ML-hybrid DFT (HSE06) gives NaBi₃O₄At₂ (space group Amm2) a Δn of 0.284.